Surrogate-model predictions

compound & space group & case & functional & migration barrier [eV] \\
\hline
BAs (boron arsenide) & F-43m & zirconium interstitial migration, zinc-blende, +1 charge state & ML-estimated DFT (r2SCAN) & 3 \\
TiO2 (titanium dioxide) & P4_2/mnm & fluorine–vacancy pair moving on the oxygen sublattice, rutile, +3 charge state & ML-predicted DFT (r2SCAN) & 1.04 \\
Ge (germanium) & Fd-3m & ruthenium interstitial migration, diamond-cubic, neutral & surrogate DFT (r2SCAN) & 0.71 \\
SiC (silicon carbide) & F-43m & arsenic–vacancy pair moving on the silicon sublattice, 3C, +3 charge state & estimated DFT (r2SCAN) & 5.69 \\
BN (boron nitride) & F-43m & bromine interstitial migration, zinc-blende, +1 charge state & surrogate hybrid DFT (HSE06) & 2.94 \\
NiSi2 (nickel disilicide) & Fm-3m & tellurium–vacancy pair moving on the nickel sublattice, fluorite-type & ML-DFT (r2SCAN) & 3.29 \\
C & Fd-3m & Be migration by the vacancy mechanism, diamond-cubic, on C's site, paired with a vacancy of C, charge 0 & estimated DFT (r2SCAN) & 7.19 \\
Mo (molybdenum) & Im-3m & scandium–vacancy pair moving on the molybdenum sublattice, bcc & ML-estimated DFT (r2SCAN) & 1.52 \\